monoclinic F4GaH [P21/m]; ML-r2SCAN+rVV10; hole mass 6.2 m_e
Mo59Ti21Si14N6 glass; ML-r²SCAN (remark: a learned potential made the glass); density 7.88 g/cm³
pentatantalum trisilicide/AlGaSb2(001) interface; ML-r²SCAN; interface energy 1.39 J/m²
germanium/Si0.78125Ge0.09375Sn0.125 heterojunction, strained to GaP (001); ML-HSE06+SOC (remark: this method failed a lab check); hole barrier from the first layer into the second 0.47 eV
YPt on amorphous HfSiO4; ML-r²SCAN (remark: a learned potential made the glass; this method failed a lab check); effective work function 3.81 eV
orthorhombic Cs2CuNbTe4 [Fddd]; ML-r2SCAN and r2SCAN+rVV10; static dielectric constant 8.2
Sr3In5Ga2N9 [P4bm]; ML-r²SCAN (remark: without LO-TO splitting); highest zone-center phonon frequency 722 cm-1
Ru2B3/zinc oxide (10-10) interface; ML-r2SCAN with HSE06 band edges (remark: this method failed a lab check); electron barrier -0.11 eV
(SiO2)0.81(Y2O3)0.19 glass; an ML model of a learned potential; density 3.17 g/cm³
Si0.75Sr0.12Y0.13O1.682N0.089 glass; ML-r²SCAN (remark: a learned potential made the glass); predicted gap with tail states 4.11 eV
amorphous SiO2/HfO2 with an oxide layer of 75% Sm and 25% Mg; ML-r²SCAN (remark: a learned potential made the glass; this method failed a lab check; the HfO2 is largely crystalline); threshold shift -0.477 V
orthorhombic NiP2PdRb [Cmcm]; ML-r²SCAN; shear modulus 23.3 GPa